| compound | space group | method | absorptive part of the interband relative permittivity at 0.5 eV |
|---|---|---|---|
| tetragonal Y2Sc3Al3Ag6 | P-4m2 | ML-r2SCAN | 60 |
| cubic LaHg2Te5 | F-43m | ML-r²SCAN+rVV10 | 20.4 |
| rhombohedral La20Ni5Bi3Ru2 | R-3 | ML-r2SCAN | 82 |
| Sc2ZnB2 | Cmmm | ML-r2SCAN | 28.8 |